# ML estimates for materials that may not exist (not simulated directly)

Calculations on boron arsenate (BAsO$_4$) (Imma, no. 74) with ML-r2SCAN+U yield an effective hole mass of 3.7 m_e.
Calculations on F$_{12}$Ga$_2$InMnSc (C2/c, no. 15) with ML-r2SCAN+U yield an effective hole mass of 13.7 m_e.
With ML-r2SCAN+rVV10, we obtain for Ba$_2$GeMo$_4$O$_{24}$Sn$_2$Te$_2$ (Pnma, no. 62) an effective hole mass of 8.2 m_e.
Calculations on AuSSb (C2/c, no. 15) with ML-r2SCAN+rVV10 yield an effective hole mass of 0.35 m_e.
Calculations on B$_6$Be$_5$Cr$_4$O$_{20}$ (R$\bar{3}$, no. 148) with ML-r²SCAN yield an effective hole mass of 8.2 m_e.
Calculations on Br$_{16}$Cd$_9$ (R$\bar{3}$, no. 148) with ML-r2SCAN+rVV10 yield an effective hole mass of 3.14 m_e.
Calculations on O$_6$Ra$_2$SnZr (Fm$\bar{3}$m, no. 225) with ML-r²SCAN yield an effective hole mass of 2.28 m_e.
With ML-r²SCAN, we obtain for Mg$_5$SSe$_3$Te (P1, no. 1) an effective hole mass of 1.50 m_e.
With ML-HSE06 with spin-orbit coupling where it matters, averaged at 300 K, over all directions, we obtain for Ba$_4$S$_4$SbY (Immm, no. 71) (carriers: holes) an avg. m$_h$* at the HSE06 level of 0.35 m_e.
Calculations on Bi2CoIrSe2 (P212121) with ML-r2SCAN+rVV10 yield an effective hole mass of 0.82 m_e.
With ML-r²SCAN, we obtain for Ba$_3$GeO$_6$Zr (P$\bar{1}$, no. 2) an effective hole mass of 1.66 m_e.
Calculations on BaMg2S3 (Immm) with ML-r2SCAN+rVV10 yield an effective hole mass of 0.76 m_e.